Q: What does ML-r2SCAN+rVV10 give for bilayer Ca2FeO3Br (remark: this method failed a lab check)?
A: The work of separation W_sep is 0.308 J/m².

Task: estimate the ML-r2SCAN on a learned potential's paths result for Si diffusion via vacancies in SnSi (F-43m, No. 216) (path: the easiest).
Answer: migration energy ΔEm 1.12 eV

Task: estimate the ML-HSE06 result for AgTl2V3F12 (R-3m, No. 166).
Answer: predicted electronic band gap 2.98 eV

Q: What does ML-r²SCAN give for amorphous Ni71B26P3 (remark: a learned potential made the glass)?
A: The E_form is -0.16 eV atom⁻¹.

Task: estimate the ML-r²SCAN result for barium titanium borate (BaTi(BO3)2) (P21, No. 4) (T = 300 K).
Answer: monoisotopic lattice thermal conductivity 2.02 W/mK

Task: estimate the ML-r2SCAN, quasi-harmonic to first order result for NbRh3Bi12 (R-3, No. 148).
Answer: r2SCAN-calculated average linear thermal expansivity at T = 300 K 10.7 ×10⁻⁶ K⁻¹

Q: What does ML-r2SCAN+rVV10 give for Cs3Bi2MoO8 (Pnma) (remark: without LO-TO splitting)?
A: The highest Γ-point phonon frequency is 839 1/cm.

Q: What does ML-r²SCAN give for CsMnO4 (Pnma) (remark: without LO-TO splitting)?
A: The highest Γ-point phonon frequency is 1021 1/cm.

Q: What does ML-HSE06 give for the (001) face of Li2CdSiTe4 (I-42m, No. 121) (from the bulk band edges)?
A: The ionisation energy is 4.88 eV.

Task: estimate the ML-r2SCAN with HSE06 band edges result for the TiRe/GaAs(001) contact (remark: this method failed a lab check).
Answer: n-type Schottky barrier height 0.54 eV

Task: estimate the ML-HSE06 result for BiNbVO6 (P42nm, No. 102).
Answer: high-frequency relative permittivity 5.99

Q: What does ML-r2SCAN+rVV10 give for the (001) face of TlSn2F5 (I4/mcm, No. 140) (from the bulk band edges)?
A: The ionisation energy is 5.68 eV.

Task: estimate the ML-r2SCAN with HSE06 band edges result for YSn3 on Ge(111) (remark: this method failed a lab check).
Answer: n-type Schottky barrier height 0.39 eV

Q: What does ML-r²SCAN give for the (11-20) face of gadolinia (Gd2O3) (R-3m, No. 166)?
A: The ionisation energy is 4.71 eV.

Task: estimate the ML-r2SCAN with HSE06 band edges result for a F_Te center in Cu2ZnSiTeS3 (Cm, No. 8) (at the allowed chemical potentials that minimize its formation energy) (remark: further charges may be stable).
Answer: defect formation energy at mid-gap 1.41 eV

Q: What does ML-r2SCAN+rVV10 give for B0.492C0.308N0.2:H glass (35 at.% H, ρ = 2.634 g/cm³) (remark: a learned potential made the glass)?
A: The E_form is 0.01 eV atom⁻¹.

Q: What does ML-r²SCAN give for Al19CrO30 (P1)?
A: The G is 146 GPa.

Task: estimate the ML-r2SCAN+U result for Mg2NiWO6 (R3, No. 146) (T = 300 K).
Answer: monoisotopic lattice thermal conductivity 7.3 W/mK

Q: What does ML-r²SCAN give for the (001) face of Mn2NiAl2B2 (Cmmm, No. 65)?
A: The surface energy γ is 2.28 J/m².

Task: estimate the ML-HSE06 on a learned potential's paths result for Al_i migration in Mg25Al2O28 (R-3m, No. 166) (ion charge: 2, path: the easiest).
Answer: migration energy ΔEm 2.31 eV

Task: estimate the ML-r²SCAN result for Dy4BiSe3 (Pm-3m, No. 221) (remark: 4f levels left out).
Answer: predicted electronic band gap 0.00 eV

Task: estimate the ML-HSE06 result for Hg2ZnS3 (P321, No. 150).
Answer: high-frequency relative permittivity 6.52

Q: What does an ML model of a dielectric-dependent hybrid + spin-orbit coupling give for the KTaO3/CaGeO3 interface, (001) orientation, at the in-plane lattice constant of SrTiO3 (remark: this method failed a lab check)?
A: The valence band offset of KTaO3 with respect to CaGeO3 is -0.08 eV.

Q: What does ML-r²SCAN give for Fe and N on each other's sites in Fe7PtN2 (P4/mmm) (charge: 0)?
A: The E_f (close antisite pair) is 5.00 eV.